tetragonal Ag2CdSiTe4 [I-42m], Cr atom occupying a Si lattice site (Cr(Si)) by ML-hybrid DFT (HSE06) (remark: further charges may be stable) -> ε(1−/0) − E_v 0.5 eV
monoclinic lanthanum silver arsenide (La2Ag2As3) [C2/m], Ni atom occupying an Ag lattice site (Ni(Ag)) by ML-r2SCAN with HSE06 band edges (remark: further charges may be stable) -> ε(1−/0) − E_v 0.3 eV
orthorhombic barium gallium fluoride (Ba3GaF9) [Pnma], vacant F site (Va(F)) by ML-r2SCAN with HSE06 band edges (remark: further charges may be stable) -> ε(1−/0) − E_v 7.0 eV
monoclinic Al4SiO8 [C2/m], Mg atom occupying an Al lattice site (Mg(Al)) by ML-r2SCAN with HSE06 band edges (remark: further charges may be stable) -> ε(1−/0) − E_v 1.6 eV
tetragonal beryllium cadmium tin nitride (BeCdSn2N4) [I-4], Nb atom occupying a Sn lattice site (Nb(Sn)) by ML-hybrid DFT (HSE06) (remark: further charges may be stable) -> ε(1−/0) − E_v 2.0 eV
V2WO8 [Cm], Ti on V's site by ML-r2SCAN with HSE06 band edges (remark: further charges may be stable) -> ε(1−/0) − E_v 1.0 eV
LiBe2AlTe4 [I-42m], interstitial Be by ML-DD-RSH-CAM (remark: further charges may be stable) -> ε(1−/0) − E_v 2.6 eV
Sr3B2S6 [C2/c], N on S's site by ML-hybrid DFT (HSE06) (remark: further charges may be stable) -> ε(1−/0) − E_v 1.3 eV
Sr2InSbO6 [P21/c], W on Sb's site by ML-hybrid DFT (HSE06) (remark: further charges may be stable) -> ε(1−/0) − E_v 3.9 eV
trigonal lithium gold tantalum oxide (Li18AuTa17O36) [P3m1], N atom occupying an O lattice site (N(O)) by ML-hybrid DFT (HSE06) (remark: further charges may be stable) -> ε(1−/0) − E_v 0.2 eV
triclinic Ge5Si11 [P1], vacant Ge site (Va(Ge)) by ML-r2SCAN with HSE06 band edges (remark: further charges may be stable) -> ε(1−/0) − E_v 0.6 eV
rhombohedral Sb6TeSe2S2O4 [R3m], Sb-on-Te antisite defect (Sb(Te)) by ML-DD-RSH-CAM (remark: further charges may be stable) -> ε(1−/0) − E_v 0.3 eV
cubic Zn4TeSe3 [P-43m], N atom occupying a Te lattice site (N(Te)) by ML-r2SCAN+rVV10 with HSE06 band edges (remark: further charges may be stable) -> ε(1−/0) − E_v 0.1 eV
monoclinic Li3Zn2SbO6 [C2/m], Cl atom occupying an O lattice site (Cl(O)) by ML-DD-RSH-CAM (remark: further charges may be stable) -> ε(1−/0) − E_v 5.6 eV
rhombohedral barium uranium vanadium sulfide (Ba3UVS6) [R-3c], vacant S site (Va(S)) by ML-r2SCAN+rVV10 with HSE06 band edges (remark: further charges may be stable) -> ε(1−/0) − E_v 1.8 eV
LaInS2 [P63/mmc], Mn on La's site by ML-hybrid DFT (HSE06) (remark: further charges may be stable) -> ε(1−/0) − E_v 0.1 eV
CdZnTe2 [R3m], Li on Zn's site by ML-r2SCAN+rVV10 with HSE06 band edges (remark: further charges may be stable) -> ε(1−/0) − E_v 0.1 eV
orthorhombic strontium platinum oxide (SrPtO3) [Pbca], vacant O site (Va(O)) by ML-DD-RSH-CAM (remark: further charges may be stable) -> ε(1−/0) − E_v 2.6 eV
rhombohedral Ba3TiBiBrO6 [R3m], Sn atom occupying a Bi lattice site (Sn(Bi)) by ML-hybrid DFT (HSE06) (remark: further charges may be stable) -> ε(1−/0) − E_v 2.1 eV
trigonal SrCd(OH)2Cl2 [P3m1], Te atom occupying a H lattice site (Te(H)) by ML-DD-RSH-CAM (remark: further charges may be stable) -> ε(1−/0) − E_v 5.0 eV
orthorhombic MgSnAsP [I212121], O atom occupying a P lattice site (O(P)) by ML-hybrid DFT (HSE06) (remark: further charges may be stable) -> ε(1−/0) − E_v 0.9 eV
rhombohedral lead tin telluride (PbSnTe2) [R3m], Cr atom occupying a Te lattice site (Cr(Te)) by ML-hybrid DFT (HSE06) (remark: further charges may be stable) -> ε(1−/0) − E_v 0.1 eV
Sr2Zn2As3 [C2/m], Sn on As's site by ML-hybrid DFT (HSE06) (remark: further charges may be stable) -> ε(1−/0) − E_v 0.3 eV
monoclinic CuAlTeSe [Cc], Se-on-Te antisite defect (Se(Te)) by ML-DD-RSH-CAM (remark: further charges may be stable) -> ε(1−/0) − E_v 2.2 eV